Estimates, from a fitted model

# ML-estimated fundamental band gap [eV]; ML-estimated highest phonon frequency [cm⁻¹]; ML-estimated hardness [GPa]
Nd3ErS6: 2.27 332 3.27
Y4InAsO9 (space group Aea2): 4.16 758 7.2
YSBrO4: 5.87 1224 2.79
Hf0.98Co0.02Se2: 1.21 224 1.82
Ba3Ga0.04Al0.96P3: 1.18 390 3.18
MgBiO3: 2.14 605 7.5
OsHg3(RbCl3)2: 2.44 335 0.68
Li2Ni2C6H4O14: 3.84 2528 2.48
RbSnP: 1.00 304 2.46
Cs2Sn0.9In0.1I5.89: 1.21 173 0.66
Ga2CuPdS6: 1.60 423 3.27
Ba1.38Ca0.5Ta15O32: 0.35 803 12.5
EuP2H2CO6: 3.33 2113 4.51
KEuSnS4: 1.51 368 1.74
Li2AgBr3: 4.12 199 0.249
CuRuBr4: 1.24 263 1.45